Estimates, from a fitted model

# ML-estimated refraction index; ML-estimated Debye θ [K]; ML-estimated melting temperature T_m [K]
ZrPbO4 | 2.33, 371, 1828
Ca6Zn3Ge6Ru2O25 | 1.83, 359, 1515
La4Tl3PSe9 | 2.99, 184, 1329
BaFeSi2O6 | 1.72, 432, 1585
SrBr2O7H2 | 1.68, 278, 657
KSm3AlCr3S11 | 2.77, 305, 1517
As4N6O | 2.20, 322, 756
AsH4MnF3 | 1.60, 279, 482
Na2.7K0.3MnPCO7 | 1.56, 441, 1128
Sr3Fe2Ge3O12 (space group Ia-3d) | 1.93, 522, 1683
Zn2GeLi2O5 (space group Imm2) | 1.76, 469, 1614
ScH8O3F6 | 1.37, 349, 382
Sm2S2.94Te0.06 | 2.82, 291, 1950
Rb2CuCl4F4O2 | 1.70, 179, 466
NiCu2O3 | 2.60, 408, 1484
Ti2Te2HCO9 | 2.12, 345, 987
KReS4 | 2.41, 170, 865
Rb2Zr(BO3)2 | 1.73, 382, 1480
KBrCl2 | 1.70, 148, 409
orthorhombic LiDy3O5 (space group Pna2_1) | 1.95, 400, 2246
cubic cobalt(III) oxide (Co2O3) (space group Ia-3) | 2.88, 620, 1805
Rb2Cu2Se3O12 | 1.70, 260, 898
Na2Cu2S3O12 | 1.61, 388, 919
cubic Zn2O (space group Pn-3m) | 2.62, 261, 1111